Surrogate-model predictions

At the ML-estimated r2SCAN+rVV10 level, molybdenum(110)/zirconium disilicide (001) (remark: this method has passed no lab check, and failed one on pairs that react) shows a work of separation of 4.02 J/m^2.
At the ML-estimated r2SCAN+rVV10 level, the ThRh₃(100)/nickel monosilicide (111) interface shows a work of separation of 5.25 J/m^2.
At the ML-estimated r2SCAN+rVV10 level, the zirconium dihydride (101)/palladium monogermanide (101) interface shows a work of separation of 2.22 J/m^2.
According to ML-estimated r2SCAN+rVV10, the strontium oxide (100)/BaCu₂O₂(001) interface has a work of separation of 0.99 J/m^2.
According to ML-estimated r2SCAN+rVV10, the hafnium(0001)/trimolybdenum silicide (110) interface has a work of separation of 4.49 J/m^2.
At the ML-estimated r2SCAN+rVV10 level, the YNi₂(100)/Ba₂OTe(001) interface (remark: this method failed a lab check: work of separation) shows a work of separation of 1.14 J/m^2.
According to ML-estimated r2SCAN+rVV10, the zirconium(101̄0)/LaCu₂(0001) interface has a work of separation of 3.28 J/m^2.
According to ML-estimated r2SCAN+rVV10, NiAl(110) on In2O3(01−12) (corundum structure) (remark: this method failed a lab check: a work of adhesion's change between two substrates) has a work of separation of 2.03 J/m^2.